1. MgHf(ScO3)2 (#148), temperature: 300: ML-DFT (r2SCAN) lattice contribution to the thermal conductivity at 300 K (directional average, single isotope per element, r2SCAN + BTE) 8 W/mK
2. Ta host with Mn solute at T = 700 K: ML-DFT (r2SCAN) free energy change per solute atom on segregation from the bulk to grain boundaries -0.7 eV
3. YAgP2Se6 in bilayer form: ML-r²SCAN+rVV10 (remark: this method failed a lab check) separation work 0.25 J/m²
4. interface of Ga0.125In0.875As with GaSb0.5625As0.4375, pseudomorphic on InP(001): ML-HSE06+SOC (remark: this method failed a lab check) band offset CBM(GaAs0.4375Sb0.5625) − CBM(In0.875Ga0.125As) 0.7 eV